Estimated by a model fitted to DFT

According to ML-estimated r²SCAN+rVV10, the Li3Sb(100)/K2MgH4(001) interface has an ideal work of separation (W_sep) of 0.45 J m-2.
According to ML-estimated r²SCAN+rVV10, P42/mnm MoO2(101) on P-6m2 LiPd(0001) has an ideal work of separation (W_sep) of 2.75 J m-2.
At the ML-estimated r²SCAN+rVV10 level, P63/m Nb3Te4(10-10) on I41/a SrMoO4(001) (remark: this method failed a lab check: work of separation) shows an ideal work of separation (W_sep) of 0.95 J m-2.
According to ML-estimated r²SCAN+rVV10, the NdTe(100)/Na(100) interface has an ideal work of separation (W_sep) of 0.43 J m-2.
According to ML-estimated r²SCAN+rVV10, the Cr2AlC(10-10)/CuAu(001) interface has an ideal work of separation (W_sep) of 2.5 J m-2.
At the ML-estimated r²SCAN+rVV10 level, the Pt3Si(110)/Cu(100) interface shows an ideal work of separation (W_sep) of 3.49 J m-2.
According to ML-estimated r²SCAN+rVV10, the Nb5Te4(100)/Cs2SnCl6(110) interface (remark: this method failed a lab check: work of separation) has an ideal work of separation (W_sep) of 0.44 J m-2.
At the ML-estimated r²SCAN+rVV10 level, the NdHg(110)/hexagonal NbN(10-11) interface shows an ideal work of separation (W_sep) of 2.72 J m-2.
According to ML-estimated r²SCAN+rVV10, Cmcm NiB(010) on P4/mcc TaTe4(100) has an ideal work of separation (W_sep) of 1 J m-2.
At the ML-estimated r²SCAN+rVV10 level, Be(0001)/Mo2C(111) (ζ-Fe2N structure) (remark: this method has passed no lab check, and failed one on pairs that react) shows a separation work of 3.14 J m-2.
According to ML-estimated r²SCAN+rVV10, Ba(110) on BaO-ended BaSnO3(001) (cubic perovskite structure) (remark: this method failed a lab check: a work of adhesion's change between two substrates) has a separation work of 0.9 J m-2.
At the ML-estimated r²SCAN+rVV10 level, the Co2Si(100)/NbPd3(001) interface shows an ideal work of separation (W_sep) of 5.11 J m-2.
According to ML-estimated r²SCAN+rVV10, P63/mmc Pm(0001) on P63/m Si3N4(0001) (remark: this method failed a lab check: work of separation) has an ideal work of separation (W_sep) of 3.16 J m-2.
According to ML-estimated r²SCAN+rVV10, the Mo3Ga(111)/Mo(111) interface has an ideal work of separation (W_sep) of 5.02 J m-2.
At the ML-estimated r²SCAN+rVV10 level, the YB6(111)/ZrS2(0001) interface (remark: this method failed a lab check: work of separation) shows an ideal work of separation (W_sep) of 0.53 J m-2.
At the ML-estimated r²SCAN+rVV10 level, the FeNi3(111)/rhombohedral Ga2O3(0001) interface (remark: this method failed a lab check: work of separation) shows an ideal work of separation (W_sep) of 1.66 J m-2.
According to ML-estimated r²SCAN+rVV10, the Cu2MgSiS4(010)/BaTiF6(11-20) interface has an ideal work of separation (W_sep) of 0.21 J m-2.
According to ML-estimated r²SCAN+rVV10, the PdTe2(0001)/Al(100) interface has an ideal work of separation (W_sep) of 1.09 J m-2.
At the ML-estimated r²SCAN+rVV10 level, the NiB(110)/BaAg2(112) interface shows an ideal work of separation (W_sep) of 2.21 J m-2.
At the ML-estimated r²SCAN+rVV10 level, P-421c Pd4Se(001) on Pnma CaTiO3(010) (remark: this method failed a lab check: work of separation) shows an ideal work of separation (W_sep) of 1.7 J m-2.
At the ML-estimated r²SCAN+rVV10 level, the AuZn(100)/MgPd(111) interface shows an ideal work of separation (W_sep) of 2.96 J m-2.
According to ML-estimated r²SCAN+rVV10, Im-3m W(110) on P42/mnm ZnSb2O6(100) (remark: this method failed a lab check: work of separation) has an ideal work of separation (W_sep) of 4.12 J m-2.
At the ML-estimated r²SCAN+rVV10 level, Fd-3m LaNi2(100) on Ibam Ti6Ge5(010) shows an ideal work of separation (W_sep) of 2.82 J m-2.
At the ML-estimated r²SCAN+rVV10 level, the Ir(100)/LaOF(001) interface (remark: this method failed a lab check: work of separation) shows an ideal work of separation (W_sep) of 1.05 J m-2.